# Predictions of a model fitted to DFT for possibly hypothetical materials (not first-principles results)

Crystal	Symmetry	Case	Method	Remark	Result
Ni7Pd4Te	P4/mmm, no. 123	(001) surface plane	ML-RPBE	-	adsorption energy of N by RPBE 1.66 eV
NiSnO3	Pnma, no. 62	-	ML-r²SCAN	-	mean lattice thermal conductivity with one isotope of each element at 300 K by the Boltzmann equation in r2SCAN 10.1 W/(m K)
ScHfRhPd	F-43m, no. 216	-	ML-r²SCAN	-	formation energy -0.86 eV per atom
BaTe2O8·H2O	P-1	-	ML-r2SCANh	without LO-TO splitting	highest zone-center phonon 3667 cm⁻¹